Within ML-HSE06 hybrid DFT, the (101̄1) surface plane of trigonal BaCa₂Bi₂ (space group P3̄m1) (from the bulk band edges) is found to have an ionization potential of 3.58 eV.
Within ML-r2SCAN meta-GGA, the (110) surface plane of orthorhombic Y₆Si₅ (space group Ibam) is found to have a vacuum work function of 3.58 eV.
A neutral O vacancy in Ba2CaUO6 (space group Fm-3m) (O-rich) was studied in ML-r2SCAN meta-GGA, where its formation enthalpy equals 5.04 eV.
Within ML-r2SCAN+rVV10, HgCd2Te2S (space group C2/c) is found to have an effective mass of electrons of 0.099 m_0.
orthorhombic BaCo(VO₄)(OH) (space group P2₁2₁2₁) was studied in ML-r2SCAN+U, where its elastic shear modulus equals 36.2 GPa.
The (021) surface plane of orthorhombic ZrTa₂C (space group Cmmm) was studied in ML-r2SCAN meta-GGA, where its surface formation energy equals 2.57 J/m2.
The (102) surface plane of tetragonal Zr₄NiGa (space group P4/mcc) was studied in ML-r2SCAN meta-GGA, where its surface formation energy equals 1.89 J/m2.
Within ML-r2SCAN meta-GGA, the interface between ScAs and GaAs(110) is found to have an interface energy per unit area of 0.83 J/m2.